Surrogate-model predictions

Formula; Method; Remark; Work of separation [J/m²]
hexagonal tantalum disulfide (0001) on top of cubic Pd3Sn (111); ML-estimated r2SCAN+rVV10; -; 1.36
cubic MgAg (110) on top of tetragonal indium (101); ML-estimated r2SCAN+rVV10; -; 1.44
Au(001) on Mo-ended Mo3Si(110) (A15 structure); ML-estimated r2SCAN+rVV10; this method has passed no lab check, and failed one on pairs that react; 3.47
cubic scandium dodecaboride (111) on top of cubic YNi2 (111); ML-estimated r2SCAN+rVV10; -; 5.23